Estimates for ideal, clean interfaces

estimated r2SCAN+rVV10 predicts that tetragonal TaO$_{2}$(101) on top of tetragonal Nb$_{5}$Ge$_{3}$(110) has an ideal work of separation of 2.91 J m⁻².

estimated r2SCAN+rVV10 gives tetragonal SnO$_{2}$(110) on top of cubic BP(110) an ideal work of separation of 1.54 J m⁻².

estimated r2SCAN+rVV10 predicts that tetragonal Mo$_{5}$Ge$_{3}$(101) on top of TiSi2-type RuAl$_{2}$(001) (remark: this method failed a lab check: work of separation) has an ideal work of separation of 3.13 J m⁻².

estimated r2SCAN+rVV10 gives cubic Ir(111) on top of hexagonal K$_{3}$Bi(0001) (remark: this method failed a lab check: work of separation) an ideal work of separation of 1.36 J m⁻².